The following values are all machine-learning estimates of the named functional's results, rather than calculations or measurements. Some random noise has been added.

Within ML-estimated r2SCAN, the interfacial dopant segregation energy for the VIr3/Si(111) heterointerface hosting a single N interstitial (remark: an idealized interface) comes to -1.5 eV.
The ML-estimated r2SCAN+rVV10 functional places the film-substrate work of separation (including relaxation, with the impurity remaining on the surface where it is more stable) for a film of Al(111) on HfC(110) (rock salt structure) with 4.4 atoms/nm² of Cl at the interface (remark: this method has passed no lab check, and failed one on pairs that react) at 2.4 J/m².
ML-estimated HSE06 complex binding energy (sum of the two neutral formation energies minus that of the neutral pair) for Cu2O (Pn-3m) with one Li atom in place of a host Cu atom sitting right next to an extra Zn atom between lattice sites: about 1.2 eV.
The pairing energy (isolated neutral defects minus neutral pair, positive if bound) for ZrSiO4 (I41/amd) containing interstitial Mn and Hf at a site normally held by Si as nearest neighbours, according to ML-estimated HSE06, is about 0.6 eV.
ML-estimated HSE06 puts the defect-pair binding energy (all species neutral, positive for attraction) for one Au atom adsorbed on the sheet and a single B adatom in adjacent positions in the monolayer MoTe2 lattice at 0.9 eV.
In ML-estimated r2SCAN, the segregation energy per dopant atom associated with Se on a host lattice site in the interfacial region of Rh2P (relaxed from COD 1539071)/SiGe(110) (remark: an idealized interface) is -2.5 eV.
[ML-estimated r2SCAN] The relaxed film-substrate work of separation for Ru(0001) on O-ended delafossite-type PdCoO2(0001) with 2.1e14 N atoms per square centimetre where the two meet (remark: not checked against measurements) is 2.35 J/m².
Density functional theory with ML-estimated HSE06 puts the neutral complex binding energy for SiGe containing O at a site normally held by Si and one Ag atom in place of a host Ge atom as nearest neighbours at 2.34 eV.
Note that the ML-estimated r2SCAN interface segregation energy (lowest-energy interface site minus semiconductor bulk site) for substitutional S on the Si site where Sr meets Si(110) (remark: an idealized interface) is -2.7 eV.
ML-estimated HSE06 | F substituting for O as a nearest neighbour of one Ag atom in an interstitial position in wurtzite ZnO | pair binding energy (energy of the isolated neutral defects minus that of the neutral pair) | 0.4 eV
If ML-estimated HSE06 is used for interstitial vanadium with an extra H atom between lattice sites as its nearest neighbour in quartz-type GeO2, the resulting binding energy (cost of moving the two defects far apart, all species neutral) is 0.9 eV.
The predicted binding energy (energy released when two neutral defects form a neutral pair) for a single F atom replacing Si as a nearest neighbour of the Mn_Si substitutional defect in Si (Fd-3m), using ML-estimated HSE06, is 1.91 eV.
Evaluating the relaxed interfacial work of separation for Zn(0001) on W-ended WC(0001) (tungsten carbide structure) with an amount of Al equivalent to 0.11 ML between them (remark: not checked against measurements) with ML-estimated r2SCAN gives 2.8 J/m2.
Question: For the CuAu(101)/WSi2(101) (molybdenum disilicide structure) boundary decorated with O at a coverage of 0.44 ML (remark: this method has passed no lab check, and failed one on pairs that react), what is the work of adhesion (energy per area to part the interface into relaxed surfaces, leaving the impurity where the energy is lower) in ML-estimated r2SCAN+rVV10? Answer: 1.6 J/m2.
